{"compound": "Au(111) (Fm-3m) on an InAs(110) (F-43m) substrate", "method": "ML-r²SCAN+rVV10", "remark": "this method failed a lab check", "work of separation [J/m²]": 1.21}
{"compound": "TaMnN", "space_group": "P3m1", "system": "(01-11) face", "method": "ML-RPBE", "adsorption energy of O by RPBE [eV]": -1.80}
{"compound": "AuNb₄C₂", "space_group": "Cmcm", "system": "(130) face", "method": "ML-RPBE", "adsorption energy of H by RPBE [eV]": -1.03}
{"compound": "Ba2YMnSe5", "space_group": "Cmc21", "method": "ML-r²SCAN+rVV10", "formation energy [eV/atom]": -1.89}
{"compound": "I4mm Pb2ZrTiO6(110) [perovskite (100)] on Pbcn Rh2S3(100)", "method": "ML-r²SCAN+rVV10 with HSE06 band edges", "valence offset (film less substrate) [eV]": -1.07}
{"compound": "Pt3Ru", "space_group": "Fm-3m", "system": "Pt migration by the interstitial mechanism, path: the easiest", "method": "ML-r²SCAN on a learned potential's paths", "migration barrier [eV]": 0.63}
{"compound": "Ba₃Mg₃Cd₃SiPt₆O₂₃", "space_group": "P-1", "method": "ML-DFT (r2SCAN)", "bulk modulus [GPa]": 117}
{"compound": "Be₂Hf₄N₃O₄", "space_group": "P-3m1", "method": "ML-r²SCAN+rVV10", "predicted band gap [eV]": 0.00}